Neither calculated nor measured, every value below is a machine-learned model's estimate of what the named method would find. Some random noise has been added.

The binding energy (positive if they attract) (between neutral defects) that ML-predicted HSE06 assigns to As on O's site next to vanadium on Si's site in Si2N2O (Cmc21) is 4.1 eV.
Property: binding energy (energy cost of separating the pair) for neutral pair from neutral constituents; system: the Co-vacancy pair (Co_N–V_Si) in sinoite (disilicon dinitride oxide); ML-predicted HSE06 value: 6.90 eV.
The predicted binding energy of the complex (neutral defects, energy released on pairing) for a Zn vacancy next to an interstitial Cr atom in zinc telluride (ZnTe), using ML-predicted HSE06, is about 3.7 eV.
[ML-predicted HSE06] The complex binding energy (neutral pair from neutral constituents, energy cost of separating the pair) for the Mg–La complex (Mg_Sn–La_Sn) in α-tin(II) oxide is 0.30 eV.
Here the E_bind for neutral defects (positive means attraction) for an O–Sb defect pair (O_P–Sb_Ga) in zinc-blende gallium monophosphide is given by ML-predicted HSE06 as 2.2 eV.
The ML-predicted HSE06 result for the pair dissociation energy (energy needed to split the neutral pair into isolated neutral defects) of an extra carbon atom on the monolayer directly beside a single oxygen adatom in ML WSe2 is about 3.0 eV.
Going by ML-predicted HSE06, the pairing energy (neutral defects, energy released on pairing) for a complex of germanium incorporated on the zinc sublattice and the iron interstitial in ZnSe should be about 1.4 eV.
Note on the Y_W–Va_W pair in 2H-S2W: association energy for neutral defects (energy released on pairing) with ML-predicted HSE06 is 0.2 eV.
For interstitial Pd next to interstitial Pd in wurtzite ZnO (P63mc), ML-predicted HSE06 gives the binding energy E_b (> 0 is attractive) for neutral defects as 1.74 eV.
